According to ML-r2SCAN+rVV10 with HSE06 band edges, a tetragonal YSi2(103) contact on TiO2(112) (I41/amd) (remark: this method failed a lab check) has an electron barrier of 0.21 eV.
According to ML-r2SCAN+rVV10 with HSE06 band edges, a TiTc(100) contact on HfO2(001) (Pbca) (remark: this method failed a lab check) has an electron barrier of 1.50 eV.
At the ML-r2SCAN+rVV10 with HSE06 band edges level, I4/mmm VNi3(001) on P213 ZrOS(100) (remark: this method failed a lab check) shows an electron barrier of 0.93 eV.
According to ML-r2SCAN+rVV10 with HSE06 band edges, a FeAl3Si2(110) contact on AlN(0001)A (remark: this method failed a lab check) has an electron barrier of 2.46 eV.
At the ML-r2SCAN+rVV10 with HSE06 band edges level, an YCu5(11-21) contact on cubic C(100) (remark: this method failed a lab check) shows an electron barrier of 4.32 eV.
According to ML-r2SCAN+rVV10 with HSE06 band edges, a NbAs(001) contact on Y2Ti2O7(100) (remark: this method failed a lab check) has an electron barrier of 0.59 eV.
According to ML-r2SCAN+rVV10 with HSE06 band edges, an YAg(110) contact on Pb2O3(10-2) (remark: this method failed a lab check) has an electron barrier of 0.21 eV.
According to ML-r2SCAN+rVV10 with HSE06 band edges, a LaSn3(111) contact on BaSrTi2O6(110) [perovskite (100)] (remark: this method failed a lab check) has an electron barrier of 0.10 eV.
At the ML-r2SCAN+rVV10 with HSE06 band edges level, a TbMg(100) contact on ZnF2(101), fit 4 (remark: this method failed a lab check; 4f levels left out) shows an electron barrier of 0.65 eV.
At the ML-r2SCAN+rVV10 with HSE06 band edges level, a MnIr(112) contact on AlN(10-10) (remark: this method failed a lab check) shows an electron barrier of 3.18 eV.
According to ML-r2SCAN+rVV10 with HSE06 band edges, a Ga(001) contact on Cu2ZnGeS4(110) (remark: this method failed a lab check) has an electron barrier of 0.67 eV.
At the ML-r2SCAN+rVV10 with HSE06 band edges level, a Pd2B(010) contact on SrAu2O4(110) (remark: this method failed a lab check) shows an electron barrier of 1.36 eV.